1. Ca₉In₂Pd₃Pt₃ in C2/m: ML-r2SCAN maximum plasma frequency 3.00 eV
2. Sc₆NiSe₂ in P-62m: ML-r2SCAN R(450 nm) 41.1 %
3. Fe(Br₂H₅)₂(SO₄)₂ in P-1: ML-r2SCAN+U+rVV10 S-wave velocity V_S 1.73 km/s
4. N2AuZn in Amm2: ML-r2SCAN plasmonic figure of merit −ε′/ε″ at 633 nm 0.11
5. Be₄ZnSe₅ in P-43n: ML-HSE06 crystal density 4.49 g cm⁻³
6. Gd₃Si₆N₁₁ in P4bm: ML-r2SCAN+rVV10 shifted to the HSE06 gap long-wavelength birefringence 0.037
7. Na₂AgSbCl₆ in R3: ML-r2SCAN+rVV10 shifted to the HSE06 gap reciprocal dispersive power 14.7
8. RuP4 in C2221: ML-r2SCAN vibrational free energy F_vib at T = 200 K 52.0 meV atom⁻¹
9. VRhInO₆ in P4₂nm: ML-r2SCAN α_s (opaque sample) 72.2 %
10. Ag₆ZnF₈ in R-3: ML-r2SCAN+U ab-plane hole mass 10.9 m_e
11. AgAuCl4 in P21/c: ML-r2SCAN+rVV10 estimated minimum direct band gap 1.00 eV
12. NRh₂B₆ in Immm: ML-r2SCAN D(E_F) 0.204 per eV per atom
13. ScIr₄Cu₃ in R-3m: ML-r2SCAN plasma frequency along the direction where it is lowest 3.20 eV
14. Mn₁₂H₂₂Br₂ in C2/c: ML-r2SCAN with spin–orbit coupling r2SCAN+SOC band gap 1.73 eV
15. Y (0001) coating on Sr-terminated SrMoO₃ (001): ML-r2SCAN+rVV10 (remark: this method failed a lab check) interfacial work of adhesion (bounded above by 2γ of the metal) 1.62 J m⁻²
16. ScU₄TiB₁₂C₆ in P6/mmm: ML-r2SCAN elastic modulus c12 91 GPa